Output of a DFT surrogate for possibly hypothetical materials (not first-principles results).

With ML-r²SCAN+rVV10, we obtain for monoclinic Y8Cr3BiTe4 in P21 a plasma frequency of 1.2 eV. Calculations on tetragonal BaLaSc2 in P4/mmm with ML-r2SCAN yield a plasma frequency of 2.6 eV. Calculations on HfZr6Co3Pt in P1 with ML-r2SCAN yield a plasma frequency of 1.8 eV. With ML-r2SCAN, we obtain for HfTi7Si4Ge4 in Cmcm a plasma frequency of 2.6 eV.